Surrogate-model predictions

Within ML-HSE06, the (C$_{N}$–Zr$_{Si}$) defect complex in beta-Si$_{3}$N$_{4}$ is found to have a complex binding energy (neutral defects, positive = bound) of -0.44 eV.

Within ML-estimated HSE06, the (Ag$_{Hf}$–F$_{i}$) defect complex in monoclinic HfO$_{2}$ (No. 14) is found to have a complex binding energy ((Ag$_{Hf}$–F$_{i}$)$^{4-}$ from Ag$_{Hf}^{3-}$ + F$_{i}^{-}$, positive = bound) of -0.09 eV.

S on C's site next to interstitial Mn in 4H-SiC (P63mc) was studied in ML-predicted HSE06, where its complex binding energy ((S$_{C}$–Mn$_{i}$)$^{0}$ from S$_{C}^{0}$ + Mn$_{i}^{0}$, positive = bound) equals 0.86 eV.

Zn-site Na neighboring the vanadium interstitial in wurtzite ZnO was studied in ML-estimated HSE06, where its complex binding energy (neutral defects, positive = bound) equals 3.4 eV.

The (Ga$_{C}$–Si$_{C}$) defect complex in cubic diamond (C) was studied in estimated HSE06, where its complex binding energy ((Ga$_{C}$–Si$_{C}$)$^{0}$ from Ga$_{C}^{0}$ + Si$_{C}^{0}$, positive = bound) equals -0.99 eV.

Within ML-HSE06, the (P$_{Y}$–Mn$_{i}$) defect complex in cubic Y$_{2}$O$_{3}$ is found to have a complex binding energy ((P$_{Y}$–Mn$_{i}$)$^{2-}$ from P$_{Y}^{2-}$ + Mn$_{i}^{0}$, positive = bound) of 2.05 eV.

Within estimated HSE06, S-site F neighboring the vanadium interstitial in 2H-MoS$_{2}$ is found to have a complex binding energy (neutral defects, positive = bound) of 1.15 eV.

The (Al$_{Si}$–F$_{Ge}$) defect complex in zinc-blende Si$_{0.5}$Ge$_{0.5}$ (No. 216) (an ordered alloy) was studied in ML-predicted HSE06, where its complex binding energy (E$_{F}$ at the VBM, positive = bound) equals 1.88 eV.

The (Al$_{In}$–Mn$_{i}$) defect complex in bixbyite In$_{2}$O$_{3}$ was studied in ML-estimated HSE06, where its complex binding energy ((Al$_{In}$–Mn$_{i}$)$^{4+}$ from Al$_{In}^{0}$ + Mn$_{i}^{4+}$, positive = bound) equals 0.65 eV.

The (Va$_{P}$–O$_{i}$) defect complex in ZB InP was studied in ML-estimated HSE06, where its complex binding energy (E$_{F}$ at the VBM, positive = bound) equals 0.75 eV.

Within surrogate HSE06, the (P$_{O}$–Cl$_{i}$) defect complex in alpha-Al$_{2}$O$_{3}$ is found to have a complex binding energy ((P$_{O}$–Cl$_{i}$)$^{-}$ from P$_{O}^{-}$ + Cl$_{i}^{0}$, positive = bound) of 0.92 eV.

The (Ag$_{Si}$–C$_{i}$) defect complex in diamond cubic Si (No. 227) was studied in ML-HSE06, where its complex binding energy (neutral defects, positive = bound) equals 1.44 eV.

The (Na$_{Ga}$–Ti$_{Ga}$) defect complex in monoclinic Ga$_{2}$O$_{3}$ was studied in surrogate HSE06, where its complex binding energy (Fermi level at the host's own trapped hole's level, positive = bound) equals 0.09 eV.

Within estimated HSE06, Mg on B's site next to Na on B's site in h-BN (P63/mmc) is found to have a complex binding energy ((Mg$_{B}$–Na$_{B}$)$^{3-}$ from Mg$_{B}^{-}$ + Na$_{B}^{2-}$, positive = bound) of -0.99 eV.

Within ML-HSE06, the (Cu$_{i}$–Na$_{i}$) defect complex in quartz (SiO$_{2}$) (No. 154) is found to have a complex binding energy (E$_{F}$ at the VBM, positive = bound) of -1.44 eV.

The (Na$_{Sr}$–Zr$_{Ti}$) defect complex in tetragonal SrTiO$_{3}$ (No. 140) was studied in ML-predicted HSE06, where its complex binding energy (E$_{F}$ at midgap, positive = bound) equals -0.15 eV.